Estimates, from a fitted model

# ML-estimated bandgap [eV]; ML-estimated volume per atom [Å³]
PbTe₀.₆Se₀.₃₃₂₅Ag₀.₀₁₇₅S₀.₀₅: 0.30 31.1
Si0.059Ge0.926Se0.0015Sn0.0135: 0.71 22.7
ZnGeSb2: 0.54 28.1
Hg₃IPS₄: 2.49 25.7
RuSi₂: 0.83 13.81
CuH6N2I2: 2.36 15.13
Cu₃P₇S₁₉: 2.07 22.3
Fe₂Te₃Zn: 0.75 25.0
InNa₃O₃ (C2/c, monoclinic): 3.16 14.91
BeLaNaS₃: 3.40 21.2
Mo₃N₂S₁₀: 1.55 21.6
Mn2TeCl2O3: 3.58 18.23
GeSm₂Te₅: 0.43 29.8
FeLaO₄Pb: 2.28 14.20
BaAg₂Sn₀.₉Ge₀.₁Se₄: 1.40 27.7
InAs₀.₀₁P₀.₉₉: 1.36 25.3